Estimates, from a fitted model

# ML-estimated ionization energy [eV]; ML-estimated band gap [eV]; ML-estimated highest optical mode frequency [cm⁻¹]
H6PdCBr3N: 6.08 2.1 2996
barium strontium tungsten oxide (BaSr2WO6): 5.85 3.7 823
SnH10C6Br3N4: 6.59 3.0 3269
Ca5Zr3IN7: 4.33 2.4 705
Cs6 Fe3 I18 Sb2: 5.24 1.6 190
Sr2ScSb0.85P0.15O6 (P21/c): 6.77 3.9 816
Ba1 Cl1 Cu1 Se1 (P4/nmm, tetragonal): 4.95 2.9 214
SrH6NOI3: 6.07 3.9 2657
SrMg2P2: 4.59 2.1 317
SnH5CCl3N2: 6.83 3.4 3040
C1 I1 N1 S1: 6.07 2.6 2114
B2 Br1 O4 Y1: 8.44 5.7 1477
CH6NO3Sn: 6.51 3.9 3094
ZnCdC4(ON)4: 7.83 4.8 2052
H6 I3 N1 S1 Sn1: 5.45 1.9 2395
Sn2.97Pb0.03N4: 5.86 1.7 767